Machine-learning estimates, not calculations

ML-HSE06 hybrid DFT predicts that Re on Si's site next to interstitial K in β-Si3N4 (space group P63/m) (remark: shallow levels aren't counted) has a (3+/2+) charge transition level below the CBM of 5.39 eV. surrogate HSE06 hybrid DFT gives the Mg–Ca complex (Mg_Ga–Ca_Ga) in beta-Ga2O3 (remark: shallow levels aren't counted) a (+/0) charge transition level below the CBM of 3.56 eV. ML-HSE06 hybrid DFT gives vacancy-assisted diffusion of substitutional Cu on In sites in bixbyite In2O3 (net charge -5) a migration barrier of 1.83 eV. ML-estimated HSE06 hybrid DFT predicts that a complex of vanadium in an interstitial position and a Cl atom occupying a N lattice site in wurtzite GaN has a pairing energy for neutral pair from neutral constituents (positive = bound) of 0.66 eV. ML-estimated HSE06 hybrid DFT predicts that the vacancy–Ag complex (V_Zr–Ag_Hf) in monoclinic ordered Hf0.5Zr0.5O2 (space group Pc) (ordered alloy) has a pairing energy for neutral pair from neutral constituents (positive = bound) of 1.24 eV. surrogate HSE06 hybrid DFT gives Cl on N's site next to interstitial Co in Si2N2O (space group Cmc21) a pairing energy for neutral pair from neutral constituents (positive = bound) of 0.87 eV. ML-predicted r2SCAN meta-GGA predicts that Zn hopping between interstitial positions in tetragonal ZrO2 (net charge 0) has a migration barrier of 1.44 eV. surrogate r2SCAN meta-GGA predicts that vacancy-assisted diffusion of substitutional Sr on Al sites in wurtzite AlN (net charge -4) has a migration barrier of 2.87 eV.